Estimates for ideal, clean interfaces

## TbAsO4 (100) (I4_1/amd)/KNdS2 (0001) (R-3m) interface
estimated r²SCAN+rVV10 results
work of separation per unit area: 0.37 J/m^2

## Cmme Pb2OClF(010) on Fd-3m Ge(100)
estimated r²SCAN+rVV10 results
work of separation per unit area: 0.71 J/m^2

## PtSn (10-10) (P6_3/mmc)/IrSi (101) (Pnma) interface
estimated r²SCAN+rVV10 results
work of separation per unit area: 2.16 J/m^2

## TaSi2 (10-10) (P6_422)/ZnF2 (100) (P4_2/mnm) interface
estimated r²SCAN+rVV10 results
remark: this method failed a lab check: work of separation
work of separation per unit area: 1.73 J/m^2

## Hf3Ge2 (110) (P4/mbm)/GdAlO3 (100) (Pnma) interface
estimated r²SCAN+rVV10 results
remark: this method failed a lab check: work of separation
work of separation per unit area: 2.66 J/m^2

## Fm-3m ThN(100) on I4/mcm Ta2B(001)
estimated r²SCAN+rVV10 results
work of separation per unit area: 2.77 J/m^2

## Ni2B (211) (I4/mcm)/SbI3 (10-11) (R-3) interface
estimated r²SCAN+rVV10 results
remark: this method failed a lab check: work of separation
work of separation per unit area: 1.63 J/m^2

## LaNi2 (100) (Fd-3m)/Sr2Ru3O10 (10-1) (C2/m) interface
estimated r²SCAN+rVV10 results
work of separation per unit area: 4.12 J/m^2

## Pm-3m TiTc(111) on Pm-3n Nb3Sn(100)
estimated r²SCAN+rVV10 results
work of separation per unit area: 5.02 J/m^2

## VB (010) (Cmcm)/Ru2Si (010) (Pnma) interface
estimated r²SCAN+rVV10 results
work of separation per unit area: 5.43 J/m^2

## Pt3Te4 (0001) (R-3m)/TiO2 (101) (P4_2/mnm) interface
estimated r²SCAN+rVV10 results
remark: this method failed a lab check: work of separation
work of separation per unit area: 0.35 J/m^2

## Fm-3m NdSb(100) on P42/mnm MgF2(110)
estimated r²SCAN+rVV10 results
remark: this method failed a lab check: work of separation
work of separation per unit area: 0.49 J/m^2

## Mo2GaC (10-12) (P6_3/mmc)/GeO2 (110) (P4_2/mnm) interface
estimated r²SCAN+rVV10 results
remark: this method failed a lab check: work of separation
work of separation per unit area: 1.61 J/m^2

## Na2S (111) (Fm-3m)/CaMg2Bi2 (0001) (P-3m1) interface
estimated r²SCAN+rVV10 results
work of separation per unit area: 0.99 J/m^2

## R-3 TiNb3O6(10-11) on C2/m Zn2V2O7(021)
estimated r²SCAN+rVV10 results
work of separation per unit area: 1.71 J/m^2

## V3B4 (110) (Immm)/ScTe (10-10) (P6_3/mmc) interface
estimated r²SCAN+rVV10 results
work of separation per unit area: 1.33 J/m^2

## P-3m1 Ni2In3(0001) on I4/mmm In(101)
estimated r²SCAN+rVV10 results
work of separation per unit area: 1.62 J/m^2

## P2/c ScNbO4(110) on R-3m LaSb5O12(10-14)
estimated r²SCAN+rVV10 results
work of separation per unit area: 1.16 J/m^2

## PdCu3 (110) (Pm-3m)/SrSb2O6 (10-12) (P-31m) interface
estimated r²SCAN+rVV10 results
remark: this method failed a lab check: work of separation
work of separation per unit area: 1.59 J/m^2

## Cu2SnTe3 (010) (Imm2)/Ti2N (111) (P4_2/mnm) interface
estimated r²SCAN+rVV10 results
work of separation per unit area: 2.42 J/m^2

## Mg (0001) (P6_3/mmc)/Nb (111) (Im-3m) interface
estimated r²SCAN+rVV10 results
work of separation per unit area: 2.38 J/m^2

## Nb3B4 (001) (Immm)/AgInO2 (01-12) (R-3m) interface
estimated r²SCAN+rVV10 results
remark: this method failed a lab check: work of separation
work of separation per unit area: 2.53 J/m^2

## Zr2InN (10-10) (P6_3/mmc)/NbP (001) (I4_1md) interface
estimated r²SCAN+rVV10 results
work of separation per unit area: 2.05 J/m^2

## TiO (20-1) (C2/m)/Mg2V2O7 (001) (P-1) interface
estimated r²SCAN+rVV10 results
remark: this method failed a lab check: work of separation
work of separation per unit area: 1.89 J/m^2